Surrogate-model predictions

ML-predicted r2SCAN+rVV10 run on Ni(111)/Ta₂C(011̄1) (anti-CdI2 structure) stack (remark: this method has passed no lab check, and failed one on pairs that react) finished: work of separation = 4.27 J m⁻²
ML-predicted r2SCAN+rVV10 run on Sr(001)/B-terminated YB₂(0001) (aluminium diboride structure) stack (remark: this method has passed no lab check, and failed one on pairs that react) finished: work of separation = 2.9 J m⁻²
ML-predicted r2SCAN+rVV10 run on P-3m1 Sc2C(0001) on I4/mcm SrS2(112) (remark: this method failed a lab check: work of separation) finished: work of separation = 3.36 J m⁻²
ML-predicted r2SCAN+rVV10 run on P63/mmc Ti2GaN(0001) on I4/mmm HfH2(101) finished: work of separation = 3.49 J m⁻²
ML-predicted r2SCAN+rVV10 run on body-centered tetragonal Pa(101)/rhombohedral CaMgC₂O₆(101̄4) (remark: this method failed a lab check: work of separation) finished: work of separation = 0.96 J m⁻²
ML-predicted r2SCAN+rVV10 run on I4/mmm Ca4Sb2O(001) on Pcca BiGaO3(001) finished: work of separation = 0.7 J m⁻²
ML-predicted r2SCAN+rVV10 run on monoclinic Nb₆C₅(021)/cubic ZrMo₂(111) finished: work of separation = 4.87 J m⁻²
ML-predicted r2SCAN+rVV10 run on hexagonal NbB₂(112̄0)/tetragonal Cr₅B₃(001) finished: work of separation = 5.16 J m⁻²
ML-predicted r2SCAN+rVV10 run on hexagonal Hf(101̄0)/cubic C(100) (remark: this method failed a lab check: work of separation) finished: work of separation = 5.06 J m⁻²
ML-predicted r2SCAN+rVV10 run on Fm-3m K2SiF6(111) on R-3m Ba3As2O8(0001) finished: work of separation = 0.65 J m⁻²
ML-predicted r2SCAN+rVV10 run on cubic Ba₃SnO(100)/FeB-type ZrGe(010) finished: work of separation = 1.51 J m⁻²
ML-predicted r2SCAN+rVV10 run on tetragonal Hf₃Ge₂(100)/hexagonal Nb₃Se₄(101̄0) finished: work of separation = 1.93 J m⁻²
ML-predicted r2SCAN+rVV10 run on cubic CdS(100)/orthorhombic CaZrO₃(010) finished: work of separation = 1.18 J m⁻²
ML-predicted r2SCAN+rVV10 run on hexagonal WN(0001)/CuAu-I-type MnPt(001) finished: work of separation = 5.27 J m⁻²
ML-predicted r2SCAN+rVV10 run on hexagonal WN(101̄0)/orthorhombic Sc₂Se₃(001) (remark: this method failed a lab check: work of separation) finished: work of separation = 0.61 J m⁻²
ML-predicted r2SCAN+rVV10 run on rhombohedral KNdTe₂(0001)/cubic Mg₂Sn(111) finished: work of separation = 0.49 J m⁻²